Crystal	Symmetry	Method	FM stabilisation energy against the most favourable competing order [meV per magnetic atom]
Sc9Fe8Ge12O48	C2	ML-DFT-r2SCAN	-13